Crystal & Space group & Functional & Distance to the next conduction band [eV] \\
\hline
La2SO6 & P321 & ML-r²SCAN & 0.03 \\
AgGaSe2 & C2/m & ML-r2SCAN+rVV10 & 1.22 \\
SnMg$_2$As$_2$S$_6$ & P$\bar{3}$m1 & ML-r2SCAN+rVV10 & 0.41 \\
W$_2$MoLi$_{18}$N$_{12}$ & P4$_2$/nmc & ML-r²SCAN & 0.02 \\
CaLi$_4$Sb$_2$ & R$\bar{3}$m & ML-r2SCAN+rVV10 & 1.23 \\
C$_{14}$H$_{15}$BrAsN$_3$O$_3$ & P$\bar{1}$ & ML-r2SCAN+rVV10 & 0.07 \\
Cs3Na2LiTeO6 & P21/c & ML-r²SCAN & 0.79 \\
In$_2$Zn$_3$NbF$_{13}$ & P2/c & ML-r2SCAN+rVV10 & 0.01 \\
SrCsBr$_2$F & I4/mmm & ML-r2SCAN+rVV10 & 0.67 \\
Zn$_3$Ge$_4$P$_6$ & P2$_1$/m & ML-r2SCAN+rVV10 & 0.10 \\
Ra$_2$Ag$_2$Ge$_4$PbSe$_{15}$ & P1 & ML-r2SCAN+rVV10 & 0.32 \\
Si5Ge5H8O6 & Cm & ML-r2SCAN+rVV10 & 0.32 \\
LiKO$_2$ & P6$_3$/mmc & ML-r²SCAN & 0.48 \\
C10H13IN2P4 & P21 & ML-r2SCAN+rVV10 & 0.01 \\
B$_2$Se$_3$ & R$\bar{3}$c & ML-r2SCAN+rVV10 & 0.18 \\
HfSrSiO$_5$ & C2/c & ML-r²SCAN & 0.31 \\
NaN$_3$O$_4$ & P2$_1$/c & ML-r²SCAN & 0.00 \\
C8H16Br4O4Sn & Cmcm & ML-r2SCAN+rVV10 & 0.10 \\
orthorhombic Ba$_2$LaTlSe$_5$ & No. 36 & ML-r2SCAN+rVV10 & 0.56 \\
NiSnP$_2$O$_8$ & P2$_1$/c & ML-r²SCAN & 0.77 \\
HfSr$_2$GeS$_5$ & Cmc2$_1$ & ML-r²SCAN & 0.54 \\
GaCd$_2$LiSe$_4$ & I$\bar{4}$ & ML-r²SCAN & 1.62 \\
Sr$_3$K$_2$Br$_8$ & C2/m & ML-r2SCAN+rVV10 & 0.88 \\
Th$_4$Na$_6$K$_6$P$_2$O$_{19}$ & P$\bar{4}$3m & ML-r²SCAN & 0.62 \\
TmH$_3$S$_3$O$_{12}$ & P2$_1$/c & ML-r²SCAN & 0.14 \\
ScCoO$_3$ & R$\bar{3}$c & ML-r2SCAN+U & 0.06 \\
C12H14S2Sb2 & P21/c & ML-r2SCAN+rVV10 & 0.01 \\
GaBeAgS$_3$ & Cm & ML-r2SCAN+rVV10 & 0.94 \\
Rb2NaIrF6 & Fm-3m & ML-r²SCAN & 0.17 \\
ZnMgGe$_2$AsP$_3$ & P2$_1$2$_1$2$_1$ & ML-r2SCAN+rVV10 & 0.04 \\
TiCs$_2$TeO$_2$ & Cmcm & ML-r2SCAN+rVV10 & 0.26 \\
ZnHgO$_2$ & R$\bar{3}$m & ML-r²SCAN & 3.34 \\